Learned estimates of DFT results for known or invented materials (not calculations):

| Compound | Space group | Case | Method | Remark | Result |
|---|---|---|---|---|---|
| HfZr5N5(010) surface | C2/m | - | ML-r²SCAN | - | r²SCAN ΔE_ads(H) -0.72 eV |
| W6OBr3Cl7(0001) surface | R32 | - | ML-r²SCAN | - | surface energy γ 0.07 J m-2 |
| ScN(100)/CaTiSiO5(100) heterostructure | - | - | ML-r2SCAN+rVV10 with HSE06 band edges | - | Ev(ScN) - Ev(CaTiSiO5) 3.53 eV |
| Sr2ZnN2(001) surface | I4/mmm | from the bulk band edges | ML-r²SCAN | - | ionization potential (IP) 1.90 eV |
| a-As26Sb12Si8Se49Ga5 | - | - | ML-r2SCAN+D3 | a learned potential made the glass | E_form -0.18 eV/atom |
| Cmcm ZrSi2(001) on Fm-3m Au(111) | - | - | ML-r2SCAN+rVV10 | this method failed a lab check | interface separation energy 2.47 J m-2 |
| LiRhO2(10-14)/CaSnF6(11-20) heterostructure | - | - | ML-r2SCAN+rVV10 with HSE06 band edges | - | Ev(LiRhO2) - Ev(CaSnF6) 5.44 eV |
| Hf2Ru5GaB2 | P4/mbm | - | ML-r²SCAN | - | estimated E_gap 0.00 eV |
| CaRh2GeO6 | C2/c | - | ML-r²SCAN | - | effective mass of electrons 1.95 m_0 |
| Ca5Ac5Zn6Au4(001) surface | C2 | - | ML-r²SCAN | - | work function φ 2.75 eV |
| LaSnIr(0001) surface | P6_3/mmc | - | ML-r²SCAN | - | work function φ 2.10 eV |
| AuNiZn4(10-11) surface | R3m | - | ML-RPBE | - | O adsorption energy (RPBE) 0.54 eV |